Machine-learning estimates, not calculations

compound  system  method  remark  result
4H-SiC  first-neighbour pair formed by F substituting for C and B substituting for C  estimated HSE06  shallow levels aren't counted  location of ε(+2/0) above the valence band edge 1.41 eV
β-Ga2O3  La on Ga's site next to a vacancy of O  surrogate HSE06  shallow levels aren't counted  ε(+2/0) above the valence band maximum 3.02 eV